CuZn (110) coating on rock salt-type LiF (001) by ML-r2SCAN+rVV10 with HSE06 band edges -> n-type Schottky barrier height 6.29 eV
Pt (001) coating on berlinite-type AlPO4 (10−12) by ML-r2SCAN+rVV10 with HSE06 band edges -> n-type Schottky barrier height 3.66 eV
CuZn (110) coating on Al2O3 (11−20) (corundum type) by ML-r2SCAN+rVV10 with HSE06 band edges -> n-type Schottky barrier height 3.24 eV
Zr(0001) on ZnF2(100) (rutile structure) by ML-r2SCAN+rVV10 with HSE06 band edges -> n-type Schottky barrier height 1.00 eV
Rh (111) coating on wurtzite-type ZnO (10−10) by ML-r2SCAN+rVV10 with HSE06 band edges -> n-type Schottky barrier height 0.47 eV
Os (0001) coating on valentinite-type Sb2O3 (100) by ML-r2SCAN+rVV10 with HSE06 band edges -> n-type Schottky barrier height 1.35 eV
Cu3Au (111) coating on rock salt-type NaF (001) by ML-r2SCAN+rVV10 with HSE06 band edges -> n-type Schottky barrier height 4.28 eV
Tl (0001) coating on HfO2 (−111) (baddeleyite type) by ML-r2SCAN+rVV10 with HSE06 band edges -> n-type Schottky barrier height 1.45 eV